Estimates for ideal, clean interfaces

P42/mbc SeO2(100) on P63mc AlN(11-20); ML-predicted r²SCAN+rVV10; work of separation per unit area 1.11 J m⁻²
I4/mmm TiGa3 (101)/P42/mnm RuIn3 (101); ML-predicted r²SCAN+rVV10 (remark: this method failed a lab check: work of separation); work of separation per unit area 2.37 J m⁻²
Fm-3m DyH2 (110)/I4/mmm Ba2ZrS4 (001); ML-predicted r²SCAN+rVV10 (remark: this method failed a lab check: work of separation); work of separation per unit area 0.88 J m⁻²
P4/mbm Nb3Si2(110) on P4132 Ta3Al2C(110); ML-predicted r²SCAN+rVV10; work of separation per unit area 5.42 J m⁻²
Fm-3m Rh (110)/P-3m1 La2O3 (01-11); ML-predicted r²SCAN+rVV10 (remark: this method failed a lab check: work of separation); work of separation per unit area 1.55 J m⁻²
NiAl (110)/Pd2Si (11−21) stack; ML-predicted r²SCAN+rVV10 (remark: this method has passed no lab check, and failed one on pairs that react); interface separation energy 3.12 J m⁻²
Pm-3m YAg(110) on P63/mmc Ti(10-10); ML-predicted r²SCAN+rVV10; work of separation per unit area 2.88 J m⁻²
Ca (111)/Zr-terminated SrZrO3 (101) stack; ML-predicted r²SCAN+rVV10 (remark: this method failed a lab check: a work of adhesion's change between two substrates); interface separation energy 1.2 J m⁻²
R-3c Ga2O3(10-11) on P42/mnm MnF2(100); ML-predicted r²SCAN+rVV10; work of separation per unit area 0.99 J m⁻²
C2/c Cu6Sn5 (100)/Pm-3n Mo3Si (110); ML-predicted r²SCAN+rVV10; work of separation per unit area 3.8 J m⁻²
Fd-3m MgCu2(111) on R-3m KErTe2(10-14); ML-predicted r²SCAN+rVV10 (remark: this method failed a lab check: work of separation); work of separation per unit area 1.2 J m⁻²
Pm-3m TbMg(100) on Im-3m W(111); ML-predicted r²SCAN+rVV10; work of separation per unit area 3.72 J m⁻²